ML-r²SCAN+rVV10 predicts that Bi₂H₅C₅Br₂N (space group Pbcn) has a hole mass of 1.13 m_e.
ML-r2SCAN meta-GGA gives lithium strontium orthosilicate (space group I4̄2m) a hole mass of 2.71 m_e.